A fitted model's guesses (not first-principles results)

According to ML-r²SCAN, In2ZnAl6 (Immm) has a maximum plasma energy ħω_p of 8.9 eV.
At the ML-r²SCAN level, Hf₂Ag₉Ge (P4/mmm) shows a maximum plasma energy ħω_p of 4.2 eV.
At the ML-r²SCAN level, WAl₁₄ (P4₂/mnm) shows a maximum plasma energy ħω_p of 4.4 eV.
According to ML-r²SCAN, CaLa4Cr6 (I-42m) has a maximum plasma energy ħω_p of 1.6 eV.
At the ML-r²SCAN level, La₂Ca₃Rh₂ (C2/m) shows a maximum plasma energy ħω_p of 2.4 eV.
At the ML-r²SCAN level, Ca₄Co₃In₁₆ (P4/mmm) shows a maximum plasma energy ħω_p of 3.1 eV.
According to ML-r2SCAN+rVV10, Y4CrBr5 (C2/m) has a maximum plasma energy ħω_p of 2.0 eV.
At the ML-r2SCAN+rVV10 level, Fe₂WSe₄ (I4̄2m) shows a maximum plasma energy ħω_p of 0.6 eV.
According to ML-r2SCAN+rVV10, Au2TeSe (Cm) has a maximum plasma energy ħω_p of 2.0 eV.
According to ML-r²SCAN, TbSc2CuSn6 (P4/mmm) has a maximum plasma energy ħω_p of 5.1 eV.
According to ML-r²SCAN, La₂Ni₄AuGa₃ (P4̄m2) has a maximum plasma energy ħω_p of 4.6 eV.
At the ML-r²SCAN level, ScNbCu₂Ge₄ (P4mm) shows a maximum plasma energy ħω_p of 4.0 eV.
According to ML-r²SCAN, Zr₄GaC₂P (P6̄m2) has a maximum plasma energy ħω_p of 4.5 eV.
According to ML-r2SCAN+rVV10, Ca5Si2Bi2 (Cmce) has a maximum plasma energy ħω_p of 1.7 eV.
At the ML-r²SCAN level, CaPd₈Sb₄ (I4/m) shows a maximum plasma energy ħω_p of 3.9 eV.
According to ML-r²SCAN, Mg₆In₉Ni₆Sb₂Mo₅₂ (Cm) has a maximum plasma energy ħω_p of 3.2 eV.
According to ML-r2SCAN+rVV10, Sc₁₉Ga₂Te₁₂As₃S (I4̄2d) has a maximum plasma energy ħω_p of 2.2 eV.
According to ML-r²SCAN, Y₃TiMn₂Tl₁₂In₄ (C2/m) has a maximum plasma energy ħω_p of 3.8 eV.
According to ML-r²SCAN, Y7C2Sb3 (Cmmm) has a maximum plasma energy ħω_p of 3.2 eV.
According to ML-r²SCAN, FeLa₆Zn₅ (Cmmm) has a maximum plasma energy ħω_p of 2.9 eV.
At the ML-r²SCAN level, Nb2WSn2 (P4/mbm) shows a maximum plasma energy ħω_p of 3.1 eV.
At the ML-r²SCAN level, SrPd4Ga6 (P-6m2) shows a maximum plasma energy ħω_p of 6.5 eV.
At the ML-r²SCAN level, Sc₂CoGe₂ (C2/m) shows a maximum plasma energy ħω_p of 2.3 eV.
According to ML-r²SCAN, Sn₄Ni₂Pt (R3̄m) has a maximum plasma energy ħω_p of 6.8 eV.